Estimates, from a fitted model

# ML-estimated optical dielectric constant
BaSmGaO<sub>4</sub>: 3.89
Bi(GaSe2)3: 8.2
La<sub>2</sub>Fe<sub>4</sub>O<sub>9</sub>: 4.94
monoclinic RbGaSe<sub>2</sub> (C2/c): 4.46
OPb0.85Zn0.15: 5.8
LaMgAsO: 7.2
Ga<sub>0.66</sub>In<sub>0.34</sub>P: 9.1
phosphorus(III) fluoride: 1.89
lutetium tribromide: 3.45
Cs0.2Rb0.8Cl: 2.28
antimony(V) fluoride: 2.03
InTeO<sub>2</sub>F: 4.40
CaTi<sub>4</sub>Ni<sub>3</sub>O<sub>12</sub>: 5.6
Li3Ta3SiGe3O17: 3.49
Fe<sub>9</sub>P<sub>8</sub>Cl<sub>10</sub>O<sub>16</sub>: 3.25
KFe(MoO<sub>4</sub>)<sub>2</sub>: 3.72
ScAsTeSe2: 13.0
cadmium cobaltite: 5.8
Mn<sub>7</sub>SbO<sub>12</sub>: 5.7
Mn<sub>0.18</sub>Cr<sub>0.82</sub>S: 10.1
K0.75Rb0.25Br (Pm-3m): 2.35
Ca<sub>0.53</sub>Fe<sub>0.47</sub>O: 4.38
Sr<sub>2</sub>CuCl<sub>0.4</sub>F<sub>1.6</sub>O<sub>2</sub>: 4.02
FeN<sub>5</sub>O<sub>14</sub>: 2.84
Ru<sub>3</sub>Fe<sub>2</sub>O<sub>8</sub>: 9.9
In<sub>1.8</sub>Al<sub>0.2</sub>FeS<sub>4</sub>: 6.7
Mn2PNaO5: 2.98
As0.4P1.6Os: 16.1
Na<sub>2</sub>Sn<sub>3</sub>As<sub>2</sub>Se<sub>7</sub>: 9.1